According to ML-r²SCAN, quasi-harmonic to first order, Cu2Pr2O5 [Pna2_1, no. 33] has an αV/3 at 300 K (r2SCAN) of 9 ppm/K.

According to ML-DFT-r2SCAN, LiLuSi [F-43m] has a modulus of rigidity of 37 GPa.